# Approximate values from a learned model for possibly hypothetical materials

ML-hybrid DFT (HSE06) run on LuO₆PdRb₂ (Fm3̄m) finished: estimated E_g = 0.1 eV
ML-hybrid DFT (HSE06) run on Ca₃NpPa₂Rb₆S₈Se₄ (P1̄) finished: estimated E_g = 1.7 eV